formula; space group; functional; hole density-of-states effective mass [m₀]
Rb2Co2PaO6; Cm; ML-r2SCAN+U; 5.2
Li3BeH5; I4/mcm; ML-r2SCAN; 1.28
NaBiMo2O8; I-4; ML-r2SCAN+rVV10; 4.3
Tl2RbBr3; P-3m1; ML-r2SCAN+rVV10; 1.67
AuTcS4; Pm; ML-r2SCAN+rVV10; 1.27
La2MnHfO6; P21/c; ML-r2SCAN+U; 8.3
C12H14BrN3; P-1; ML-r2SCAN+rVV10; 9.2
NaPbBr2Cl; Cmcm; ML-r2SCAN+rVV10; 3.19
NiGd2O4; Fd-3m; ML-r2SCAN; 4.5
Y2PHSe; I-4m2; ML-r2SCAN; 0.73
Na6Zr2O7; P-1; ML-r2SCAN; 11.9
K2Ag3Ge5Sb5O25; Pbcm; ML-r2SCAN; 11.8
AgFeAs2O7; P-1; ML-r2SCAN+U; 13.1
H19C11N5Cl2O5; P-1; ML-r2SCAN+rVV10; 10.0
SbAsO4; P-1; ML-r2SCAN; 2.82
Zn2SnF8; C2/m; ML-r2SCAN; 7.8